Rb2Se3 (Cmc21) by ML-r2SCAN and r2SCAN+rVV10 -> static permittivity 7.6
TaCd3 (Pm-3m), (211) surface by ML-LDA -> surface energy 1.62 J/m2
Cr8C3H22 (C2) by ML-rev-vdW-DF2 -> energy of formation 0.00 eV/atom
Fr2Ag2P2Se6 (C2/m) by ML-r2SCAN+rVV10 -> energy of formation -0.57 eV/atom
InN(0001)A/InGaAs2(100) [zincblende (110)] heterojunction by ML-r2SCAN+rVV10 with HSE06 band edges -> valence offset (film less substrate) -0.90 eV
Sr2AlVO6 (Fm-3m), Sr interstitial migration, ion charge: 2, path: the easiest by ML-HSE06 on a learned potential's paths -> migration barrier 1.06 eV
Sr2MnSnCl8 (P-1) by ML-r2SCAN+U+rVV10 -> mean electron mass 1.81 m_e
In2Co2Ni4O9 (C2/c) by ML-r2SCAN+U and HSE06 -> electronic permittivity 4.64
potassium octahydrotriborate (P21/m) by ML-r²SCAN -> static permittivity 5.20
melt-quenched amorphous lanthanum strontium silicon oxide (Sr/(La+Sr+Si) = 0.3, Si/(La+Sr+Si) = 0.25) by ML-r²SCAN (remark: a learned potential made the glass) -> predicted gap with tail states 4.00 eV
Na2LiAs (P21/m) by ML-r2SCAN+rVV10, without spin-orbit coupling, over all directions -> mean electron mass 0.155 m_e
vanadium pentasulfide (Pmmn), Li at an interstitial site by ML-HSE (remark: further charges may be stable) -> transition level above valence band (+1/0) 0.71 eV
FeTeS (Pmn21) by ML-r2SCAN+rVV10 (remark: without LO-TO splitting) -> top optical phonon 372 cm-1
Pm-3m LuMg(100) on I4/mmm Sr2TiO4(001), fit 2 by ML-r2SCAN+rVV10 with HSE06 band edges (remark: this method failed a lab check) -> electron barrier -0.07 eV
ZnSn(PO4)2 (C2/m) by ML-r²SCAN -> static permittivity 10.5
Pt5Cu (I4/mmm) by ML-r²SCAN -> bulk modulus 255 GPa
MgCoPd2 (I41/amd), (001) slab by an ML model of the study of adsorption in HSE06+D4 (starting from r2SCAN's structures) -> adsorption energy of OH by HSE06+D4 -0.43 eV
melt-quenched amorphous TaSiON (16.9 at.% Ta, 16.3 at.% Si, 50.8 at.% O and 16 at.% N) by an ML model of a learned potential -> density 5.10 g/cm³
NiTc on amorphous SiO2 by ML-r²SCAN (remark: a learned potential made the glass; this method failed a lab check) -> effective work function 4.34 eV
a-SiO2/a-HfO2 (oxide layer: 50% Mg + 50% Zr) by ML-r²SCAN (remark: a learned potential made the glass; this method failed a lab check; the HfO2 is largely crystalline) -> threshold shift -0.186 V
Ru3Y on amorphous Al2O3 by ML-r²SCAN (remark: a learned potential made the glass; this method failed a lab check) -> effective work function 3.68 eV
LaNi2Al (R3m), (11-20) surface by ML-r²SCAN -> surface energy 1.41 J/m2
monolayer PtSe2 on Au(111) by ML-r2SCAN+rVV10 with HSE06 band edges (remark: this method failed a lab check) -> electron barrier 0.80 eV
Cu2CdSeS4 (I-42m), (102) slab, from the bulk band edges by ML-HSE -> ionization energy 5.86 eV
CaVSiO4 (Pnma) by ML-r2SCANh -> static permittivity 7.1
ZnCdSe (Zn content 31.25%)/Cd0.25Mg0.75S0.6875Se0.3125, (001) orientation, at the in-plane lattice constant of InP by ML-HSE06 + spin-orbit coupling (remark: this method failed a lab check) -> electron barrier from the first layer into the second 0.80 eV
gallium nitride (P63/mmc), missing N atom by ML-HSE (remark: further charges may be stable) -> transition level above valence band (+1/0) 2.73 eV
HfC(100)/InPS4(100) Schottky contact by ML-r2SCAN+rVV10 with HSE06 band edges (remark: this method failed a lab check) -> electron barrier 1.31 eV
Sr11ZrIn4Ga5Pt (P4/nmm) by ML-r²SCAN -> plasma frequency 2.49 eV
Ca3Se2S (Immm) by ML-r²SCAN -> bulk modulus 55 GPa
Sb(0001) in contact with Zr-terminated orthorhombic perovskite-type SrZrO3(101) by ML-r2SCAN+rVV10 with HSE06 band edges -> electron barrier 2.84 eV
SrAgScSe3 (C2/m), missing Sr atom by ML-DD-RSH-CAM (remark: further charges may be stable) -> transition level above valence band (0/-1) 0.00 eV